Surrogate-model predictions for known or invented materials (not simulated directly):

At the ML-r2SCAN+rVV10 with HSE06 band edges level, Pmn21 Ag3PS4(100) on Pmmm KAuO2(011) shows a band offset VBM(Ag3PS4) − VBM(KAuO2) of 0.62 eV.

According to ML-r2SCAN+rVV10 with HSE06 band edges, tetragonal InGaAs2(100) [zincblende (110)] with an orthorhombic CaTiO3(010) overlayer has a band offset VBM(CaTiO3) − VBM(InGaAs2) of -3.03 eV.